A fitted model's guesses for possibly hypothetical materials:

ML-DFT (r2SCAN) gives NpHfN2Te (P21/m) an average electron effective mass of 6.4 m_e.